Neural-network predictions for real and hypothetical materials (not calculations):

[ML-r2SCAN] CaAsP2 [Pmmm]: energy of formation = -0.58 eV per atom